Machine-learning estimates, not calculations

monoclinic HfO2, Al on Hf's site next to Na on Hf's site
functional: estimated HSE06
remark: shallow levels aren't counted
position of the -2/-4 level above the VBM: 2.23 eV

α-GaN, Cl_i defect paired with the In-on-Ga substitution at nearest-neighbour distance
functional: ML-estimated HSE06
remark: shallow levels aren't counted
transition level above valence band (0/-1): 2.47 eV

4H-SiC (P63mc), interstitial Mn next to interstitial vanadium (V, which isn't a vacancy)
functional: surrogate hybrid DFT (HSE06)
remark: shallow levels aren't counted
trap level E_t − E_v (1+/0): 2.17 eV

m-ZrO2, extra, interstitial Be atom paired with a Cr_i interstitial
functional: ML-HSE06
remark: shallow levels aren't counted
+3/+2 thermodynamic level (from VBM): 3.28 eV